Surrogate-model predictions

1. cubic BN, nearest-neighbour pair of substitutional Si on the B site and Zn occupying one B site: ML-estimated HSE06 binding energy (positive if they attract) (Si_B(+1) + Zn_B(-1) → Si_B–Zn_B(0)) 0.71 eV
2. Hf0.5Zr0.5O2 in hafnia's polar orthorhombic form, with Hf and Zr in alternate (001) planes, first-neighbour pair formed by one Sr atom in place of a host Hf atom and substitutional Re on the Hf site: estimated HSE06 binding energy (positive if they attract) (Re_Hf(-3) + Sr_Hf(-2) → Re_Hf–Sr_Hf(-5)) -0.62 eV
3. monoclinic HfO2 in P21/c, W on Hf's site next to interstitial C: ML-estimated HSE06 binding energy of the complex formed via W_Hf(+1) + C_i(0) → W_Hf–C_i(+1) 1.17 eV
4. beta-Si3N4, 1NN complex of Te at a site normally held by N with C occupying one N site: estimated HSE06 binding energy (attraction positive) for C_N(+1) + Te_N(+1) → C_N–Te_N(+2) 0.38 eV
5. ZrSiO4 in I41/amd, Ag_Zr-Lu_Si pair: estimated HSE06 defect-pair binding energy for Ag_Zr(0) + Lu_Si(0) → Ag_Zr–Lu_Si(0) 1.17 eV
6. CuAu-type InGaAs2, nearest-neighbour pair of the La-on-Ga substitution and one Fe atom in an interstitial position, an ordered alloy: estimated HSE06 binding energy (Fermi level at mid-gap) 0.14 eV
7. GaAs in F-43m, Cl on the As site paired with a As vacancy, q = +3, zinc-blende: estimated r2SCAN hopping barrier for long-range diffusion 2.3 eV
8. monoclinic ZrO2, complex of selenium substituting for oxygen and tin at a zirconium site: ML-HSE06 (remark: shallow levels aren't counted) position of the 0/-2 level above the VBM 4.25 eV
9. Cu2O in Pn-3m, interstitially diffusing I in charge state -1, cuprite: ML-r2SCAN rate-limiting migration barrier 0.33 eV
10. alpha-Al2O3 in R-3c, Al vacancy adjacent to the Sn-on-Al substitution: ML-estimated HSE06 binding energy in the neutral charge state 5.61 eV
11. bulk 2H-WS2, Mg_W substitution next to Mg on the W site: surrogate HSE06 (remark: shallow levels aren't counted) transition level above valence band (0/-1) 0.49 eV
12. antiferrodistortive SrTiO3, Ga_O-Te_O complex: ML-predicted HSE06 energy released by the reaction Ga_O(+3) + Te_O(0) → Ga_O–Te_O(+3) 0.55 eV
13. bixbyite Y2O3, Be_Y-H_i pair: ML-predicted HSE06 (remark: shallow levels aren't counted) location of ε(0/-2) above the valence band edge 4.08 eV
14. rutile GeO2, Al on the Ge sublattice in the first coordination shell of Na occupying one Ge site: ML-estimated HSE06 complex binding energy for total charge -2 0.02 eV
15. CdTe in F-43m, migration of interstitial platinum, zinc-blende, charge 0: surrogate HSE06 migration barrier 0.63 eV
16. wurtzite GaN, interstitial C next to interstitial Li: surrogate HSE06 (remark: shallow levels aren't counted) position of the +1/0 level above the VBM 2.31 eV
17. bulk 2H-MoS2, Se substituting for S and Zr on the Mo sublattice side by side: ML-estimated HSE06 binding energy for E_F pinned at the conduction band's bottom -0.06 eV
18. zinc-blende AlAs, complex of the vanadium interstitial and a carbon-for-arsenic substitution: ML-estimated HSE E_bind for Fermi level at the valence band maximum (positive means attraction) 1.09 eV
19. anatase TiO2, one Si atom in place of a host Ti atom and the Al-on-Ti substitution side by side: surrogate HSE06 (remark: shallow levels aren't counted) location of ε(0/-1) above the valence band edge 0.87 eV
20. wurtzite AlN, first-neighbour pair formed by a single Al vacancy and an empty Al lattice site: estimated HSE06 (remark: shallow levels aren't counted) location of ε(0/-1) above the valence band edge 2.09 eV
21. β-Ga2O3, P_Ga substitutional defect and the Cl_O substitutional defect on neighbouring sites: surrogate HSE06 pair binding energy at total charge +1 0.38 eV
22. BAs, Nb_B–V_B pair, q = 0, zinc-blende: estimated r2SCAN energy barrier for diffusion (excluding formation) 3.93 eV
23. diamond cubic Si in Fd-3m, single Cu interstitial immediately neighbouring Pt substituting for Si: ML-predicted HSE06 energy released by the reaction Pt_Si(-1) + Cu_i(0) → Pt_Si–Cu_i(-1) 1.05 eV
24. ZnS in F-43m, diffusing Pd interstitials carrying total charge 0, zinc-blende: ML-predicted HSE06 diffusion barrier 0.56 eV
25. diamond-cubic Ge, tellurium substituting for germanium beside arsenic on the germanium site: ML-predicted HSE06 (remark: shallow levels aren't counted) transition level for +2/+1 relative to the VBM 0.21 eV
26. zinc-blende InP, Mn substituting In and migrating via a In vacancy in charge state -1: ML-predicted HSE06 rate-limiting migration barrier 1.84 eV
27. bixbyite In2O3, interstitial Be next to interstitial F: estimated HSE06 energy lowering upon pairing, Be_i(+2) + F_i(-1) → Be_i–F_i(+1) 1.24 eV
28. CaF2 in Fm-3m, complex of carbon replacing a calcium atom and the fluorine vacancy: ML-predicted HSE06 binding energy with pair and constituents neutral 2.04 eV
29. 4H-SiC, Ta_C substitutional defect immediately neighbouring the Na_i defect: surrogate HSE06 binding energy (positive if they attract) (Ta_C(+1) + Na_i(+1) → Ta_C–Na_i(+2)) 0.02 eV
30. diamond, Zr(i) [+1]: ML-predicted r2SCAN kinetic barrier to long-range diffusion 2.45 eV
31. InGaZnO4 in P2/m, Si_Ga substitution paired with an extra, interstitial O atom, an ordered alloy: ML-predicted HSE06 binding energy (positive if they attract) (Fermi level at mid-gap) 0.21 eV
32. wurtzite BeO, -1 state of As_int: ML-predicted r2SCAN migration barrier 1.42 eV